Surrogate-model predictions

According to surrogate r²SCAN+rVV10, LaSe (100) [Fm3̄m] deposited on LaSF (001) [P4/nmm] (remark: this method failed a lab check: work of separation) has a work of separation of 0.74 J/m².

At the surrogate r²SCAN+rVV10 level, Ir (110) [Fm3̄m] deposited on YSi₂ (101̄1) [P6/mmm] shows a work of separation of 4.83 J/m².

According to surrogate r²SCAN+rVV10, TiH₂ (112) [I4/mmm] deposited on SiSe₂ (010) [Ibam] (remark: this method failed a lab check: work of separation) has a work of separation of 0.52 J/m².

At the surrogate r²SCAN+rVV10 level, SrN₂O₆ (100) [Pa3̄] deposited on CaGeN₂ (001) [I4̄2d] shows a work of separation of 1.13 J/m².

At the surrogate r²SCAN+rVV10 level, MgAg (100) [Pm3̄m] deposited on MnF₂ (100) [P4₂/mnm] (remark: this method failed a lab check: work of separation) shows a work of separation of 1.47 J/m².

At the surrogate r²SCAN+rVV10 level, TiSe (101̄0) [P6₃/mmc] deposited on HfW₂ (100) [Fd3̄m] shows a work of separation of 2.82 J/m².

According to surrogate r²SCAN+rVV10, ScGe (001) [Cmcm] deposited on MnIr (101) [P4/mmm] has a work of separation of 3.05 J/m².

At the surrogate r²SCAN+rVV10 level, Fm-3m Cu(100) on Ibam V6Si5(011) shows a work of separation of 3.02 J/m².

According to surrogate r²SCAN+rVV10, I4/mcm Zr2Ni(101) on Pm-3m AuZn(100) has a work of separation of 3.61 J/m².

According to surrogate r²SCAN+rVV10, Pnma Cr3C(001) on P-3m1 SrZn2As2(10-11) (remark: this method failed a lab check: work of separation) has a work of separation of 2.54 J/m².

According to surrogate r²SCAN+rVV10, ZrAl₃ (101) [I4/mmm] deposited on NdHg (110) [Pm3̄m] has a work of separation of 2.17 J/m².

At the surrogate r²SCAN+rVV10 level, Pt₂Ge₃ (100) [Pnma] deposited on LaSeF (101̄0) [P6₃/mmc] (remark: this method failed a lab check: work of separation) shows a work of separation of 0.73 J/m².

According to surrogate r²SCAN+rVV10, Fm-3m Pt(111) on Fm-3m NbC(100) has a work of separation of 3.22 J/m².

According to surrogate r²SCAN+rVV10, Mg (0001) [P6₃/mmc] deposited on MoP (101̄1) [P6̄m2] has a work of separation of 2.55 J/m².

According to surrogate r²SCAN+rVV10, Y₄C₅ (010) [Pbam] deposited on V₃Si (110) [Pm3̄n] has a work of separation of 4.32 J/m².

At the surrogate r²SCAN+rVV10 level, FePt (001) [P4/mmm] deposited on NaMgF₃ (101) [Pnma] (remark: this method failed a lab check: work of separation) shows a work of separation of 0.91 J/m².

At the surrogate r²SCAN+rVV10 level, Y₃Ge₅ (011) [Fdd2] deposited on CrB₄ (101) [Pnnm] shows a work of separation of 2.26 J/m².

At the surrogate r²SCAN+rVV10 level, Nb (110) [Im3̄m] deposited on AlN (112̄0) [P6₃mc] (remark: this method failed a lab check: work of separation) shows a work of separation of 2.49 J/m².

According to surrogate r²SCAN+rVV10, MgAu (100) [Pm3̄m] deposited on MgPd (111) [Pm3̄m] has a work of separation of 2.53 J/m².

According to surrogate r²SCAN+rVV10, TaNi₂ (001) [I4/mmm] deposited on TmMg (110) [Pm3̄m] has a work of separation of 3.86 J/m².

According to surrogate r²SCAN+rVV10, P6/mmm LaGa2(0001) on Pm-3m NdB6(111) has a work of separation of 1.91 J/m².

According to surrogate r²SCAN+rVV10, MnIr (101) [P4/mmm] deposited on Nb₂GaC (0001) [P6₃/mmc] has a work of separation of 5.02 J/m².

According to surrogate r²SCAN+rVV10, InSe (0001) [P6₃/mmc] deposited on ScAlN₂ (010) [Pmc2₁] [wurtzite (10-10)] has a work of separation of 0.67 J/m².

At the surrogate r²SCAN+rVV10 level, Pnma LaAsTe(001) on Pmn21 Cu3PSe4(010) shows a work of separation of 0.64 J/m².